# Approximate values from a learned model for real and hypothetical materials (not first-principles results)

tetragonal potassium zinc phosphide (KZnP) (P4/nmm), native K interstitial / ML-r2SCAN with HSE06 band edges (remark: further charges may be stable) / transition level above valence band (+1/0) 1.66 eV
tetragonal Ti2Cd4Sn2As7P (P4_2/nmc), vacant As site / ML-DD-RSH-CAM (remark: further charges may be stable) / transition level above valence band (+1/0) 0.55 eV
orthorhombic zinc gallium oxide (Zn2Ga2O5) (Pmc2_1), Cl substitutional on O / ML-hybrid DFT (HSE06) (remark: further charges may be stable) / transition level above valence band (+1/0) 3.14 eV
stannite-type Cu2HgSnS4, H in an interstitial position / ML-r2SCAN with HSE06 band edges (remark: further charges may be stable) / transition level above valence band (+1/0) 0.68 eV
BGO (Bi4Ge3O12), Pb substitutional on Bi / ML-hybrid DFT (HSE06) (remark: further charges may be stable) / transition level above valence band (+1/0) 1.07 eV
tetragonal silver cadmium oxide (Ag2CdO4) (I4_1/a), Co substitutional on Cd / ML-r2SCAN with HSE06 band edges (remark: further charges may be stable) / transition level above valence band (+1/0) 1.24 eV
SrCN2 (R-3m), interstitial Sr / ML-hybrid DFT (HSE06) (remark: further charges may be stable) / transition level above valence band (+1/0) 3.42 eV
monoclinic BaS4O9 (C2/c), vanadium substitutional on S / ML-hybrid DFT (HSE06) (remark: further charges may be stable) / transition level above valence band (+1/0) 1.45 eV
monoclinic Tm(BrO3)3 (Cc), vacant O site / ML-hybrid DFT (HSE06) (remark: further charges may be stable; 4f levels left out) / transition level above valence band (+1/0) 1.86 eV
orthorhombic Ca2PbSnSi2O10 (Cmm2), C substitutional on Sn / ML-r2SCAN with HSE06 band edges (remark: further charges may be stable) / transition level above valence band (+1/0) 1.40 eV
BaAs2B2O7 (R32), Se on As's site / ML-hybrid DFT (HSE06) (remark: further charges may be stable) / transition level above valence band (+1/0) 3.12 eV
orthorhombic copper indium zirconium oxide (CuInZrO4) (Imma), vacant O site / ML-r2SCAN with HSE06 band edges (remark: further charges may be stable) / transition level above valence band (+1/0) 1.11 eV